1. Tl(0001) on Si2N2O(110) (sinoite structure): ML-r2SCAN+rVV10 (remark: this method failed a lab check) work of separation 0.91 J/m²
2. Ir(111)/Al-terminated Ti$_2$AlN(0001): ML-r2SCAN+rVV10 (remark: this method failed a lab check) work of separation 5.01 J/m²
3. Ti(0001)/BeO(10$\bar{1}$0): ML-r2SCAN+rVV10 (remark: this method failed a lab check) work of separation 1.44 J/m²
4. Na(110)/LiGaO$_2$(010): ML-r2SCAN+rVV10 (remark: this method failed a lab check) work of separation 0.95 J/m²
5. Ti(0001)/Mo-terminated MoC(0001): ML-r2SCAN+rVV10 (remark: this method failed a lab check) work of separation 5.11 J/m²
6. Mg(0001)/HfSi(210): ML-r2SCAN+rVV10 (remark: this method failed a lab check) work of separation 1.76 J/m²
7. Nb(110)/Mo$_2$C(101): ML-r2SCAN+rVV10 (remark: this method failed a lab check) work of separation 4.69 J/m²
8. Re(0001)/W-terminated W$_2$B(001): ML-r2SCAN+rVV10 (remark: this method failed a lab check) work of separation 6.06 J/m²
9. Hf(0001)/PtSi(210): ML-r2SCAN+rVV10 (remark: this method failed a lab check) work of separation 3.87 J/m²
10. Pb(001)/B-terminated ZrB$_2$(0001): ML-r2SCAN+rVV10 (remark: this method failed a lab check) work of separation 2.16 J/m²
11. K(110) on V-ended SrVO3(001) (cubic perovskite structure): ML-r2SCAN+rVV10 (remark: this method failed a lab check) work of separation 1.30 J/m²
12. Ta(110)/TiO2-terminated BaTiO$_3$(001): ML-r2SCAN+rVV10 (remark: this method failed a lab check) work of separation 3.24 J/m²
13. Pb(001) on O-ended PdCoO2(0001) (delafossite structure): ML-r2SCAN+rVV10 (remark: this method failed a lab check) work of separation 2.09 J/m²
14. Be(0001) on Ta2B(101) (CuAl2 structure): ML-r2SCAN+rVV10 (remark: this method failed a lab check) work of separation 4.03 J/m²
15. Cr(110)/LiGaO$_2$(010): ML-r2SCAN+rVV10 (remark: this method failed a lab check) work of separation 2.20 J/m²
16. CuAu(101)/C-terminated Ti$_3$AlC(111): ML-r2SCAN+rVV10 (remark: this method failed a lab check) work of separation 3.18 J/m²